# Output of a DFT surrogate for real and hypothetical materials (not calculations)

We ran ML-r²SCAN with HSE06 band edges on a Cr-on-Sr substitution in ordered Sr₀.₅Ca₀.₅O (space group I4₁/amd) (remark: further charges may be stable) and found that its transition level above valence band (+1/0) is 3.16 eV.
When the junction between β-Ga₁.₅Al₀.₅O₃ and β-Ga₀.₇₅Al₁.₂₅O₃, strained to β-Al₀.₅In₀.₂₅Ga₁.₂₅O₃ (001) is calculated with an ML model of a dielectric-dependent hybrid + spin-orbit coupling (remark: this method failed a lab check), the electron barrier from the first layer into the second is 0.71 eV.
When SiRu₃O₈ (space group Immm) is calculated with ML-r2SCAN, the bulk modulus is 270 GPa.
When Hf3Re on amorphous HfO2 is calculated with ML-r2SCAN (remark: a learned potential made the glass; this method failed a lab check), the effective work function is 3.47 eV.
When amorphous Mg₀.₈₁Ca₀.₁₉O is calculated with ML-r²SCAN+rVV10 (remark: a learned potential made the glass), the formation energy is -2.86 eV/atom.
When NiAs2 on InAlP2(001) is calculated with ML-r2SCAN, the interface energy is 0.90 J/m².
When the junction between Ga₀.₆₈₇₅Al₀.₃₁₂₅P and In₀.₃₁₂₅Al₀.₆₈₇₅Sb, strained to ZnS₀.₆₈₇₅Se₀.₃₁₂₅ (001) is calculated with ML-HSE06 + spin-orbit coupling (remark: this method failed a lab check), the hole barrier from the first layer into the second is -1.67 eV.
We ran ML-r2SCAN on Hf₁₈Co₃Ni₂Pd (space group Immm) and found that its bulk modulus is 126 GPa.
When ordered ZnTe₀.₈Se₀.₂ (space group P4₂/mnm) is calculated with ML-r²SCAN and r²SCAN+rVV10, the static dielectric constant is 10.3.
We ran ML-r²SCAN+rVV10 on Fm-3m Au(111) on P-6m2 WN(10-12), fit 4 (remark: this method failed a lab check) and found that its work of separation is 3.50 J/m².
When Y₃FeMo₂C₄ (space group P4mm) is calculated with ML-r2SCAN, the plasma frequency is 2.35 eV.
We ran ML-r²SCAN with HSE06 band edges on a Ni-on-Sb substitution in SrSb₂O₆ (space group P3̄1m) (remark: further charges may be stable) and found that its transition level above valence band (+1/0) is 1.10 eV.
We ran ML-r2SCAN on MgGa₆Rh₂ (space group Pmn2₁) and found that its plasma frequency is 3.72 eV.
We ran ML-HSE06 on Tl₂S₃(101̄) (space group C2/c) (from the bulk band edges) and found that its ionization energy is 4.98 eV.
When BaCa₃Bi₄Se₆O₄ (space group Pnma) is calculated with ML-r2SCAN, the mean electron effective mass is 0.38 m_e.
When UNb3Au2 (space group P-6m2) is calculated with ML-r2SCAN, the bulk modulus is 153 GPa.